Estimated by a model fitted to DFT

At the ML-estimated r2SCAN+rVV10 level, hexagonal niobium nitride (10-10) on a SrMg (100) substrate shows a work of interfacial separation of 2.1 J/m^2.
According to ML-estimated r2SCAN+rVV10, zirconium disilicide (021) on a HoTl (110) substrate has a work of interfacial separation of 2.3 J/m^2.
According to ML-estimated r2SCAN+rVV10, titanium (0001) on a gold (110) substrate has a work of interfacial separation of 4.1 J/m^2.
According to ML-estimated r2SCAN+rVV10, Fm-3m Pt(111) on F-43m TiCoSb(110) (remark: this method failed a lab check: work of separation) has a work of interfacial separation of 3.9 J/m^2.
According to ML-estimated r2SCAN+rVV10, the interface between palladium (111) and magnesium diboride (10−11) (remark: this method has passed no lab check, and failed one on pairs that react) has a work of separation (WoS) of 3.8 J/m^2.
According to ML-estimated r2SCAN+rVV10, copper germanium telluride (010) on an iron monoboride (110) substrate has a work of interfacial separation of 1.3 J/m^2.
According to ML-estimated r2SCAN+rVV10, the interface between aluminum (001) and dimolybdenum boride (101) (remark: this method has passed no lab check, and failed one on pairs that react) has a work of separation (WoS) of 4.1 J/m^2.
According to ML-estimated r2SCAN+rVV10, titanium nickel tin (110) on a monoclinic alumina (100) substrate has a work of interfacial separation of 0.8 J/m^2.
At the ML-estimated r2SCAN+rVV10 level, Ta5N6 (0001) on a V6C5 (0001) substrate shows a work of interfacial separation of 3.5 J/m^2.
At the ML-estimated r2SCAN+rVV10 level, dirhodium phosphide (110) on an iridium (110) substrate shows a work of interfacial separation of 4.6 J/m^2.
According to ML-estimated r2SCAN+rVV10, vanadium (111) on a Ba2ZnBi2 (011) substrate (remark: this method failed a lab check: work of separation) has a work of interfacial separation of 1.9 J/m^2.
According to ML-estimated r2SCAN+rVV10, niobium monoboride (001) on a PrCd (110) substrate has a work of interfacial separation of 2.8 J/m^2.
At the ML-estimated r2SCAN+rVV10 level, hafnium (0001) on a lanthanum gallate (100) substrate (remark: this method failed a lab check: work of separation) shows a work of interfacial separation of 3.5 J/m^2.
At the ML-estimated r2SCAN+rVV10 level, ZrW2 (100) on an iridium (100) substrate shows a work of interfacial separation of 6.7 J/m^2.
At the ML-estimated r2SCAN+rVV10 level, nickel diantimonide (101) on a potassium sulfide (111) substrate (remark: this method failed a lab check: work of separation) shows a work of interfacial separation of 0.4 J/m^2.
At the ML-estimated r2SCAN+rVV10 level, copper scandium oxide (10-10) on a strontium zinc oxide (001) substrate shows a work of interfacial separation of 2 J/m^2.
According to ML-estimated r2SCAN+rVV10, gallium phosphide (100) on a gadolinium scandate (100) substrate has a work of interfacial separation of 1.2 J/m^2.
According to ML-estimated r2SCAN+rVV10, SrTl (111) on a cubic cadmium sulfide (110) substrate (remark: this method failed a lab check: work of separation) has a work of interfacial separation of 1.1 J/m^2.
According to ML-estimated r2SCAN+rVV10, Mo5Ge3 (100) on a tantalum dioxide (100) substrate has a work of interfacial separation of 1.4 J/m^2.
According to ML-estimated r2SCAN+rVV10, rhodium (111) on a V2MoO8 (010) substrate (remark: this method failed a lab check: work of separation) has a work of interfacial separation of 1.8 J/m^2.
According to ML-estimated r2SCAN+rVV10, diplatinum silicide (112) on a molybdenum diselenide (0001) substrate (remark: this method failed a lab check: work of separation) has a work of interfacial separation of 0.7 J/m^2.
At the ML-estimated r2SCAN+rVV10 level, the interface between strontium (001) and vanadium carbide (001) (remark: this method has passed no lab check, and failed one on pairs that react) shows a work of separation (WoS) of 1.5 J/m^2.
At the ML-estimated r2SCAN+rVV10 level, I4/mmm In(101) on I41/amd YSi2(001) shows a work of interfacial separation of 1.3 J/m^2.
At the ML-estimated r2SCAN+rVV10 level, P63mc BeO(0001)A on P-3m1 Rb2PtC2(11-20) shows a work of interfacial separation of 0.9 J/m^2.
According to ML-estimated r2SCAN+rVV10, manganese selenide (100) on a Cu3VS4 (100) substrate has a work of interfacial separation of 1 J/m^2.
According to ML-estimated r2SCAN+rVV10, the interface between platinum (111) and Ta-terminated tungsten carbide-type tantalum nitride (10−11) (remark: this method has passed no lab check, and failed one on pairs that react) has a work of separation (WoS) of 5.3 J/m^2.
According to ML-estimated r2SCAN+rVV10, tantalum nitride (10-10) (P-6m2) on a dinickel boride (211) substrate has a work of interfacial separation of 2.6 J/m^2.
At the ML-estimated r2SCAN+rVV10 level, the interface between platinum (111) and lead fluoride (110) (remark: this method failed a lab check: a work of adhesion's change between two substrates) shows a work of separation (WoS) of 0.7 J/m^2.
At the ML-estimated r2SCAN+rVV10 level, P63/mmc La(0001) on Pnnm Zr2Se(110) shows a work of interfacial separation of 2.2 J/m^2.
At the ML-estimated r2SCAN+rVV10 level, the interface between strontium (111) and barium oxide (001) (remark: this method failed a lab check: a work of adhesion's change between two substrates) shows a work of separation (WoS) of 0.7 J/m^2.
At the ML-estimated r2SCAN+rVV10 level, ruthenium (10-10) on a titanium monoselenide (10-10) substrate shows a work of interfacial separation of 3.3 J/m^2.
According to ML-estimated r2SCAN+rVV10, Nb3Te (111) on a niobium disilicide (0001) substrate has a work of interfacial separation of 3.8 J/m^2.